Surrogate-model predictions

Q: What does ML-estimated r2SCAN+rVV10 give for R-3m Bi(01-12) on C2/m Pt3Si(10-1)?
A: The work of separation is 1.8 J/m2.

Q: What does ML-estimated r2SCAN+rVV10 give for a V₂AlC(101̄0)/ZrCl₂(0001) junction (remark: this method failed a lab check: work of separation)?
A: The work of separation is 0.2 J/m2.

Task: estimate the ML-estimated r2SCAN+rVV10 result for the N-terminated TaN(101̄2) (tungsten carbide type)/Cd(0001) interface (remark: this method has passed no lab check, and failed one on pairs that react).
Answer: work of separation 1 J/m2

Q: What does ML-estimated r2SCAN+rVV10 give for the BN(110) (zinc blende type)/Cu(111) interface (remark: this method failed its lab check)?
A: The work of separation is 1.2 J/m2.

Q: What does ML-estimated r2SCAN+rVV10 give for a TbMg(100)/Hf₅Ge₃(101̄0) junction?
A: The work of separation is 2.9 J/m2.

Task: estimate the ML-estimated r2SCAN+rVV10 result for a Zr₃O(0001)/Nb(110) junction.
Answer: work of separation 4.3 J/m2

Q: What does ML-estimated r2SCAN+rVV10 give for a Si(100)/Cu₂WS₄(001) junction?
A: The work of separation is 0.9 J/m2.

Q: What does ML-estimated r2SCAN+rVV10 give for Fm-3m ErAs(100) on Fm-3m Ir(100)?
A: The work of separation is 3.3 J/m2.

Q: What does ML-estimated r2SCAN+rVV10 give for Fm-3m Ag(100) on Pm-3m Sc3InN(100)?
A: The work of separation is 2.1 J/m2.

Task: estimate the ML-estimated r2SCAN+rVV10 result for a PtGe(001)/MnIr(110) junction.
Answer: work of separation 3.3 J/m2

Q: What does ML-estimated r2SCAN+rVV10 give for a Pd(100)/LuN(100) junction (remark: this method failed a lab check: work of separation)?
A: The work of separation is 2.5 J/m2.

Task: estimate the ML-estimated r2SCAN+rVV10 result for a Bi₂Te₂S(0001)/SrAgP(101̄2) junction.
Answer: work of separation 0.7 J/m2